Surrogate-model predictions

Cu₂SnTe₃(010) on top of GeS(100) by ML-r2SCAN+rVV10 (remark: this method failed a lab check: work of separation) → work of separation W_sep 0.3 J/m²
TaN(112̄0) [P6̄m2] on top of CdUO₄(010) by ML-r2SCAN+rVV10 (remark: this method failed a lab check: work of separation) → work of separation W_sep 2.2 J/m²
LaGa₂(101̄2) on top of VRh₃(100) by ML-r2SCAN+rVV10 → work of separation W_sep 3.38 J/m²
WN(101̄0) on top of FePt(100) by ML-r2SCAN+rVV10 → work of separation W_sep 2.92 J/m²
Au(111) on top of TaO₂(110) by ML-r2SCAN+rVV10 → work of separation W_sep 1.35 J/m²
Sr(111)/MgCO₃(101̄4) (calcite structure) by ML-r2SCAN+rVV10 (remark: this method failed a lab check: a work of adhesion's change between two substrates) → work of separation W_sep 0.57 J/m²
Pm-3m FeRh(111) on Fm-3m PbSe(100) by ML-r2SCAN+rVV10 (remark: this method failed a lab check: work of separation) → work of separation W_sep 1.63 J/m²
P6/mmm YGa2(11-20) on C2/m NbSb2(001) by ML-r2SCAN+rVV10 → work of separation W_sep 2.27 J/m²
Ba₂PCl(011̄2) on top of trigonal La₂O₃(011̄1) by ML-r2SCAN+rVV10 → work of separation W_sep 0.33 J/m²
Ag(110) on top of hexagonal ZnS(101̄0) [4H polytype] by ML-r2SCAN+rVV10 (remark: this method failed a lab check: work of separation) → work of separation W_sep 0.94 J/m²
TiB₂(101̄2) on top of Lu(101̄0) by ML-r2SCAN+rVV10 → work of separation W_sep 4.38 J/m²
HoTe(100) on top of Ti(101̄1) by ML-r2SCAN+rVV10 → work of separation W_sep 2.1 J/m²
AgCl(100) on top of Gd₃BiO₃(100) by ML-r2SCAN+rVV10 → work of separation W_sep 1.03 J/m²
HfH₂(101) on top of NdBO₃(100) by ML-r2SCAN+rVV10 (remark: this method failed a lab check: work of separation) → work of separation W_sep 1.22 J/m²
ThNi₂(101̄0) on top of InSb(110) by ML-r2SCAN+rVV10 (remark: this method failed a lab check: work of separation) → work of separation W_sep 2.67 J/m²
Nb₅Te₄(110) on top of KH(100) by ML-r2SCAN+rVV10 (remark: this method failed a lab check: work of separation) → work of separation W_sep 0.27 J/m²
InNbO₄(010) on top of CaNb₂O₆(010) by ML-r2SCAN+rVV10 → work of separation W_sep 2.17 J/m²
P63/mmc YSF(10-10) on R-3m Sr2NBr(10-14) by ML-r2SCAN+rVV10 → work of separation W_sep 0.52 J/m²
ZrMo₂(100) on top of Ti₂AlC(0001) by ML-r2SCAN+rVV10 → work of separation W_sep 4.15 J/m²
Al(111) on top of Pt₂Si₃(0001) by ML-r2SCAN+rVV10 → work of separation W_sep 2.6 J/m²
YB₂(101̄1) on top of Zn₂PN₃(100) by ML-r2SCAN+rVV10 (remark: this method failed a lab check: work of separation) → work of separation W_sep 1.71 J/m²
Fm-3m Ag(100) on Pnma FeB(001) by ML-r2SCAN+rVV10 → work of separation W_sep 2.28 J/m²
P6/mmm LaZn5(0001) on P-3m1 PtTe2(0001) by ML-r2SCAN+rVV10 → work of separation W_sep 1.11 J/m²
Pm-3m VRh3(100) on Fm-3m Mg2Ge(111) by ML-r2SCAN+rVV10 (remark: this method failed a lab check: work of separation) → work of separation W_sep 2.65 J/m²